Formula & Space group & System & Functional & k$_{L}$ (no isotope scattering) [W/(m·K)] \\
\hline
SrLu2O4 & P3 & at 300 K & ML-r²SCAN & 3.7 \\